compound, theory, remark, valence band offset (GaAs0.3125Sb0.6875 relative to In0.875Ga0.125P) [eV]
"GaAsSb (Sb fraction 0.6875)/InGaP (In fraction 0.875) heterostructure, strained to GaAs0.9375Sb0.0625 (001)", ML-HSE06 + SOC, this method failed a lab check, 1.2